# Values estimated by a neural network for materials that may not exist

At the ML-r2SCAN level, monoclinic Nb3Pt4Al2 (space group C2/m, No. 12) shows an interband ε2 (0.5 eV) of 56. According to ML-r2SCAN+rVV10, monoclinic AgGe2Te2 (space group C2/c, No. 15) has an interband ε2 (0.5 eV) of 15. At the ML-r2SCAN level, BaLaZn2Si4Pt2 (space group Pm) shows an interband ε2 (0.5 eV) of 49. At the ML-r2SCAN level, tetragonal Mn2AlGa2Co2Pt (space group P42/mnm, No. 136) shows an interband ε2 (0.5 eV) of 30. According to ML-r2SCAN, orthorhombic ScRuIrGa (space group Pmmm, No. 47) has an interband ε2 (0.5 eV) of 37. At the ML-r2SCAN level, hexagonal YNi2Cr3 (space group P6/mmm, No. 191) shows an interband ε2 (0.5 eV) of 69. At the ML-r2SCAN level, Hf3Fe2PdAl3 (space group P-62m) shows an interband ε2 (0.5 eV) of 45. According to ML-r2SCAN, monoclinic Ca3Zr2Sn4 (space group C2/m, No. 12) has an interband ε2 (0.5 eV) of 27. At the ML-r2SCAN level, Sr3AsIr4N4 (space group P6222) shows an interband ε2 (0.5 eV) of 28. According to ML-r2SCAN, cubic tantalum arsenide (TaAs) (space group Pm-3m, No. 221) has an interband ε2 (0.5 eV) of 40. According to ML-r2SCAN, CeRuGa (space group P-62m) has an interband ε2 (0.5 eV) of 78. At the ML-r2SCAN level, cubic Ir2MnGe (space group Fm-3m, No. 225) shows an interband ε2 (0.5 eV) of 23. At the ML-r2SCAN level, cubic Sc2ReIn (space group Fm-3m, No. 225) shows an interband ε2 (0.5 eV) of 54. According to ML-r2SCAN+rVV10, tetragonal K8PbTe6 (space group I-42m, No. 121) has an interband ε2 (0.5 eV) of 1.7. According to ML-r2SCAN, orthorhombic Sr2PdSn3 (space group Pmm2, No. 25) has an interband ε2 (0.5 eV) of 24. According to ML-r2SCAN, tetragonal Ti5Nb2Au (space group I4/mmm, No. 139) has an interband ε2 (0.5 eV) of 101. At the ML-r2SCAN level, tetragonal LaRh4Zn8 (space group I4/mmm, No. 139) shows an interband ε2 (0.5 eV) of 85. According to ML-r2SCAN, tetragonal Ba2Si4Ge3As (space group P-4m2, No. 115) has an interband ε2 (0.5 eV) of 31. According to ML-r2SCAN, hexagonal Ca3Ga4Ag6Ru2 (space group P63mc, No. 186) has an interband ε2 (0.5 eV) of 88. According to ML-r2SCAN, Ca4LaBi (space group P4/mmm) has an interband ε2 (0.5 eV) of 29. At the ML-r2SCAN level, Ga2Te3Pb12Se3S4 (space group R3m) shows an interband ε2 (0.5 eV) of 5. At the ML-r2SCAN level, orthorhombic CrLiSn (space group Fmmm, No. 69) shows an interband ε2 (0.5 eV) of 25. According to ML-r2SCAN, monoclinic Mg2Sb2Ge (space group C2/m, No. 12) has an interband ε2 (0.5 eV) of 11. According to ML-r2SCAN, La6Co5Si4 (space group P-3) has an interband ε2 (0.5 eV) of 55.